Q: What does ML-HSE06 hybrid DFT give for RbCuZrTe2S (Cmcm)?
A: The predicted band gap is 0.33 eV.

Q: What does ML-HSE06 hybrid DFT give for monoclinic AlAsSe3 (C2/m)?
A: The predicted band gap is 1.56 eV.

Q: What does ML-GW (G0W0 from HSE06) give for SbTe2AsBr2 (P21/m)?
A: The predicted band gap is 1.44 eV.

Task: estimate the ML-HSE06 hybrid DFT result for SrWN2 (P63/mmc).
Answer: predicted band gap 0.25 eV